compound & symmetry & method & cohesive energy [eV/atom] \\
\hline
La$_2$PtSn$_3$ & P6/mmm, #191 & ML-r2SCAN & 4.79 \\